These calculated values have been blurred a little, so none is exact.

The approximate r2SCAN functional places the segregation energy relative to bulk silicon for the Ge/Si(110) heterostructure with an interfacial Ge or Si atom replaced by Tl (2D concentration of 0.8×10¹⁴ atoms per cm²) at -0.33 eV.
System: F (interstitial) at the boundary between the Si0.75Ge0.25 layer and the underlying Si(001) (2D concentration of 1.69×10¹⁴ atoms per cm²) (remark: the alloy is an ordered stand-in); functional: approximate HSE06; segregation energy relative to bulk silicon: about -0.06 eV.
In the approximate HSE06 description of Bi incorporated on As or P sites at the In0.5Ga0.5As/InP(001) heterojunction interface (2D concentration of 1.43×10¹⁴ atoms per cm²), the change in the band offsets of In0.5Ga0.5As relative to InP is 0.0 eV.
The approximate r2SCAN result for the metastable (-/2-) double acceptor level above the valence band of a defect pair of carbon at the silicon position and carbon at the silicon position (C_Si–C_Si) in beta-Si3N4 is about 2.68 eV.
Using approximate r2SCAN, we find that the free energy of grain boundary segregation for N-doped hcp-Co at 700 K is -0.09 eV.
Within the approximate HSE06 approximation, the binding energy of the complex (neutral defects, energy released on pairing) for Al on Ge's site next to interstitial O in diamond-cubic Ge (Fd-3m) takes the value about 0.6 eV.
